Approximate values from a learned model (not simulated directly)

When double perovskite Ba2ZnMoO6 is calculated with ML-r2SCAN meta-GGA, the hole mass is 1.82 m_e. We ran ML-r²SCAN+rVV10 on monoclinic K3ScAlTlS6 (C2/m) and found that its hole mass is 1.25 m_e. We ran ML-r²SCAN+U on orthorhombic FeIn11Mo12O48 (Cmmm) and found that its hole mass is 5.9 m_e. When Bi2NGaO6 (Cm) is calculated with ML-r²SCAN+U, the hole mass is 1.94 m_e. When BiGa7Rh8F48 (R-3) is calculated with ML-r2SCAN meta-GGA, the hole mass is 28.0 m_e. When monoclinic RbLiZrS3 (C2/c) is calculated with ML-r²SCAN+rVV10, the hole mass is 0.96 m_e. We ran ML-r²SCAN+U on tetragonal SrMo2PaO8 (I-4m2) and found that its hole mass is 2.62 m_e. When ScAsO4·H2O (P-1) is calculated with ML-r2SCAN meta-GGA, the hole mass is 6.1 m_e.